formula, symmetry, theory, estimated energy gap [eV]
Gd3As5O12, "I-43m, no. 217", ML-DFT-HSE06, 4.77
Rb4NaVWO4F8, P21/m, ML-DFT-HSE06, 4.70